Machine-learning estimates, not calculations

Task: estimate the ML-r²SCAN+rVV10 result for Pm-3m ScPt3(100) on Fd-3m YPt2(110).
Answer: work of separation per unit area 3.54 J/m²

Q: What does ML-r²SCAN+rVV10 give for Fm-3m K2PtCl6(110) on I-42d AgInSe2(101)?
A: The work of separation per unit area is 0.21 J/m².

Task: estimate the ML-r²SCAN+rVV10 result for a film of 1:2 ordered perovskite Ba3MgNb2O9(10-12) on tetragonal Ba2ZrO4(001).
Answer: work of separation per unit area 0.66 J/m²

Q: What does ML-r²SCAN+rVV10 give for a film of B2 VTc(100) on cubic BaTe(100) (remark: this method failed a lab check: work of separation)?
A: The work of separation per unit area is 1.51 J/m².

Task: estimate the ML-r²SCAN+rVV10 result for a film of cubic Mo3Si(100) on fcc Au(110).
Answer: work of separation per unit area 3.36 J/m²

Q: What does ML-r²SCAN+rVV10 give for a film of hexagonal Ti2InN(0001) on rhombohedral MgB9N(0001) (remark: this method failed a lab check: work of separation)?
A: The work of separation per unit area is 3.76 J/m².

Task: estimate the ML-r²SCAN+rVV10 result for Pnnm CrB4(100) on I-42d MgGeP2(100) (remark: this method failed a lab check: work of separation).
Answer: work of separation per unit area 2.92 J/m²

Task: estimate the ML-r²SCAN+rVV10 result for P42/n Hf3Ge(100) on Pm-3m NbIr3(100).
Answer: work of separation per unit area 5.45 J/m²

Task: estimate the ML-r²SCAN+rVV10 result for a film of cubic LaH2(111) on monoclinic Nb2Se(001).
Answer: work of separation per unit area 1.33 J/m²

Q: What does ML-r²SCAN+rVV10 give for a film of chalcopyrite CuBS2(103) on TiSi2-type RuAl2(111)?
A: The work of separation per unit area is 1.93 J/m².

Task: estimate the ML-r²SCAN+rVV10 result for a film of rhombohedral TlBiTe2(0001) on rhombohedral YI3(0001).
Answer: work of separation per unit area 0.19 J/m²

Task: estimate the ML-r²SCAN+rVV10 result for a film of B2 TbMg(110) on orthorhombic YSi(010).
Answer: work of separation per unit area 1.52 J/m²

Q: What does ML-r²SCAN+rVV10 give for Pm-3m CoAl(111) on Pnma NiGe(001)?
A: The work of separation per unit area is 3.81 J/m².

Q: What does ML-r²SCAN+rVV10 give for a film of orthorhombic BaAg2(011) on orthorhombic Mo2C(101)?
A: The work of separation per unit area is 1.96 J/m².

Q: What does ML-r²SCAN+rVV10 give for P63/mmc Ti(10-11) on P4mm PbTiO3(100) (remark: this method failed a lab check: work of separation)?
A: The work of separation per unit area is 3.48 J/m².

Task: estimate the ML-r²SCAN+rVV10 result for Pna21 CdP2(100) on Fm-3m SrO(100).
Answer: work of separation per unit area 0.74 J/m²

Task: estimate the ML-r²SCAN+rVV10 result for a film of L10 NbIr(110) on hexagonal NbN(10-11).
Answer: work of separation per unit area 4.49 J/m²

Q: What does ML-r²SCAN+rVV10 give for Fd-3m Fe3O4(111) on Pnma SrCaGe(100) (remark: this method failed a lab check: work of separation)?
A: The work of separation per unit area is 2.21 J/m².

Q: What does ML-r²SCAN+rVV10 give for a film of rhombohedral Ti2O3(0001) on tetragonal HfO2(001) (remark: this method failed a lab check: work of separation)?
A: The work of separation per unit area is 1.84 J/m².

Q: What does ML-r²SCAN+rVV10 give for a film of body-centered tetragonal In(001) on trigonal BaMg2Bi2(10-11) (remark: this method failed a lab check: work of separation)?
A: The work of separation per unit area is 0.64 J/m².

Task: estimate the ML-r²SCAN+rVV10 result for a film of orthorhombic LaRh(010) on orthorhombic Pt2Ge3(100).
Answer: work of separation per unit area 2.47 J/m²

Q: What does ML-r²SCAN+rVV10 give for a film of cubic RbCaF3(110) on tetragonal Si3Ge(112) [diamond structure (110)]?
A: The work of separation per unit area is 1 J/m².

Task: estimate the ML-r²SCAN+rVV10 result for Pnma NdGaO3(110) on Fm-3m LiBr(110).
Answer: work of separation per unit area 0.86 J/m²

Q: What does ML-r²SCAN+rVV10 give for P63mc ZnS(10-10) [4H polytype] on Fm-3m Xe(111)?
A: The work of separation per unit area is 0.19 J/m².

Q: What does ML-r²SCAN+rVV10 give for P-3m1 HfTe2(0001) on Fm-3m Cs2TeBr6(111) (remark: this method failed a lab check: work of separation)?
A: The work of separation per unit area is 0.25 J/m².

Q: What does ML-r²SCAN+rVV10 give for P63/mmc MnAs(10-11) on P4/mmm TiAlN2(001) [rock salt (100)]?
A: The work of separation per unit area is 1.8 J/m².

Task: estimate the ML-r²SCAN+rVV10 result for a film of tetragonal Fe2B(101) on fcc Pt(111).
Answer: work of separation per unit area 4.47 J/m²

Task: estimate the ML-r²SCAN+rVV10 result for P63/mmc PtSb(10-11) on I41/amd YSi2(001).
Answer: work of separation per unit area 2.64 J/m²

Task: estimate the ML-r²SCAN+rVV10 result for a film of trigonal Ta2C(0001) on P-AuBr(001) (remark: this method failed a lab check: work of separation).
Answer: work of separation per unit area 1.82 J/m²

Task: estimate the ML-r²SCAN+rVV10 result for a film of face-centered cubic Ni(111) on cubic TiRu(100).
Answer: work of separation per unit area 5.08 J/m²

Task: estimate the ML-r²SCAN+rVV10 result for a film of hexagonal Mn5Ge3(10-10) on scheelite-type ZrGeO4(001) (remark: this method failed a lab check: work of separation).
Answer: work of separation per unit area 1.06 J/m²

Q: What does ML-r²SCAN+rVV10 give for a film of cubic Laves phase YPt2(110) on cubic LaZn(100)?
A: The work of separation per unit area is 3.31 J/m².